Learned estimates of DFT results for possibly hypothetical materials.

## La2Ti9In3Ge5 in Pmm2, (001) surface
ML-r²SCAN results
surface formation energy: 0.76 J/m^2

## Al0.375Ga0.625As0.6875P0.3125/Al0.125Ga0.875P on GaP(001)
ML-HSE06 + SOC results
remark: this method failed a lab check
conduction band lineup (Al₀.₁₂₅Ga₀.₈₇₅P measured from Al₀.₃₇₅Ga₀.₆₂₅As₀.₆₈₇₅P₀.₃₁₂₅): 0.15 eV

## I4₁/amd CaCrO₄(100) covered by F4̄3m CdS(110)
ML-r2SCAN+rVV10 with HSE06 band edges results
valence band lineup (CdS measured from CaCrO₄): 2.28 eV

## monoclinic O₁₀Sc₂Se₃ in P2₁/c, No. 14, chlorine-for-oxygen substitution
ML-HSE results
remark: further charges may be stable
(0/+1) level relative to the valence band maximum: 2.71 eV